Machine-learning estimates for known or invented materials

Within ML-r2SCAN+rVV10, Li₂CdSiS₄ [Pmn2₁, orthorhombic] (temperature: 300) is found to have an average lattice thermal conductivity κL at room temperature without isotope scattering (Boltzmann transport equation, r2SCAN) of 5 W/mK.